Surrogate-model predictions

## zinc-blende InP, 1NN complex of the H interstitial with a single Lu atom replacing In
estimated HSE06 results
binding energy in the neutral charge state: 0.21 eV

## SiO2 (space group P3221), Cr(i) in charge state +3, α-quartz
surrogate r2SCAN results
kinetic barrier to long-range diffusion: 0.48 eV

## Al2O3, Y(i) [+3], corundum
ML-estimated HSE06 results
hopping barrier for long-range diffusion: 3.79 eV

## wurtzite ZnO, Br on O's site next to N on O's site
ML-predicted HSE06 results
remark: shallow levels aren't counted
transition level above valence band (+4/+1): 0.07 eV

## HfZrO4 (space group Pc), interstitial Lu atoms with charge +1, ordered ferroelectric
ML-estimated r2SCAN results
migration enthalpy: 1.9 eV

## wurtzite AlN (space group P63mc), nearest-neighbour configuration of C at a site normally held by N and the N_i defect
ML-predicted HSE06 results
remark: shallow levels aren't counted
thermodynamic charge transition level (-2/-4) from the valence band: 5.53 eV

## polar orthorhombic HfO2, Sc_Hf-W_Hf pair
ML-HSE06 results
remark: shallow levels aren't counted
thermodynamic -2/-4 level above the valence band: 5.28 eV

## wurtzite BeO, K_Be-V_O pair
estimated HSE06 results
remark: shallow levels aren't counted
transition level above valence band (0/-1): 5.74 eV